* CaMg$_{2}$Sb$_{2}$ (0001)/RbSmSe$_{2}$ (10$\bar{1}$4) stack: ML-r2SCAN+rVV10 with HSE06 band edges (remark: 4f levels left out) valence-band offset (CaMg$_{2}$Sb$_{2}$ minus RbSmSe$_{2}$) 1.65 eV
* CaSr$_{2}$Si$_{2}$N$_{2}$ (space group P2$_{1}$/m): ML-r2SCAN bulk modulus B 60 GPa
* P4/mmm MnPd(101) on I41/a NbO2(101): ML-r2SCAN+rVV10 (remark: this method failed a lab check) work of separation (WoS) 1.57 J m⁻²
* LiAg2PSeS3 (space group P1): ML-HSE06 estimated electronic band gap 2.52 eV